ML-estimated atomic volume of FeB₅V₆ at 300 K: 9.46 Å³ per atom